# Surrogate-model predictions for materials that may not exist (not simulated directly)

Br_Se in GeAsSe (space group C2/m) was studied in ML-DD-RSH-CAM (remark: further charges may be stable), where its transition level below conduction band (+1/0) equals 0.30 eV. Sm2RuH4 (space group I4/mmm) was studied in ML-r2SCAN, where its states at Fermi level equals 0.238 per eV per atom. Y3Mg3CuAuAl (space group P-6) was studied in ML-r2SCAN, where its lowest plasma frequency equals 2.47 eV. Within ML-r2SCAN, Be3Nb3GaSi4Ni (space group P42/mmc) is found to have an elastic constant (C44) of 109.9 GPa. Within ML-r2SCAN, Hf2ZnSbPd12 (space group P-3) is found to have a formation energy with spin-orbit coupling of -0.62 eV/atom. Within ML-r2SCAN, MnBeTe2 (space group Pmc21) is found to have a size of hydrostatic d of 0.67 pC/N. Mn3NbVGe3Se12 (space group Pmmm) was studied in ML-r2SCAN, where its reflectance (dip in reflectance) equals 33.4 %. BaCa5Se6 (space group C2/m) was studied in ML-r2SCAN+rVV10 and r2SCAN, where its hole polaron mass equals 0.94 m_e. a Zr3Si(100) [P42/n]/CoB(210) [Pnma] stack was studied in ML-r2SCAN+rVV10, where its contact potential equals -1.88 eV. CaSc4Tl4Sn3Cl24 (space group P63) was studied in ML-r2SCAN, where its r2SCAN gap without the coupling equals 3.29 eV. Within ML-r2SCAN, Sr5Ca21Th7Mg7Au7 (space group P-4m2) is found to have a plasmonic quality −ε1/ε2 at 633 nm of 0.84. SrFeZnAl2 (space group P4/mmm) was studied in ML-r2SCAN, where its states at Fermi level equals 0.144 per eV per atom. Ga6Ge4Rh5Au5 (space group P21/m) was studied in ML-r2SCAN, where its interband ε2 (1.25 eV) equals 29.2. P-62m TaN(10-11) on Fm-3m YP(100) was studied in ML-r2SCAN+rVV10, where its contact potential equals 0.06 eV. Within ML-r2SCAN, TlBa2F7 (space group P21/c) is found to have a r2SCAN gap without the coupling of 4.03 eV. Ca4V8CoRh7 (space group C2) was studied in ML-r2SCAN, where its elastic constant (C44) equals 43.0 GPa. Within ML-r2SCAN+rVV10, Tl2SiSeF10 (space group P-1) is found to have a predicted least direct gap with spin-orbit coupling of 4.16 eV. Within ML-r2SCAN, SrLa7Si8 (space group P4/mmm) is found to have a Debye temperature of 314 K. Within ML-r2SCAN, V12Sn3As (space group Pmmm) is found to have a resistivity times mean free path along worst axis of 35.0 ×10⁻¹⁶ Ω m². C12H16N6Zn (space group Fddd) was studied in ML-r2SCAN with spin–orbit coupling, where its conduction spin splitting coefficient α equals 0.0000 eV Å. Within ML-r2SCAN, CaGeV2O8 (space group P-3) is found to have an electron mass (in the ab plane) of 3.6 m_e. Within ML-r2SCAN, TiRuSi (space group Pnma) is found to have a longitudinal sound speed of 6.76 km/s. CaB4Se7 (space group Pmn21) was studied in ML-r2SCAN, where its highest phonon frequency equals 706 cm-1. Within ML-r2SCAN, Ba2ErRuO6 (space group P-1) (300 K) is found to have a median free path (heat carriers) of 6.8 nm.